Estimated by a model fitted to DFT

At the surrogate r2SCAN+rVV10 level, the Bi$_{2}$SiO$_{5}$(100) [Cmc2$_{1}$]/AgCoO$_{2}$(10-10) [P6$_{3}$/mmc] interface shows a work of separation of 1.03 J/m².

According to surrogate r2SCAN+rVV10, Pm-3m VRh3(100) on Pm-3m Mg3NF3(100) (remark: this method failed a lab check: work of separation) has a work of separation of 1.84 J/m².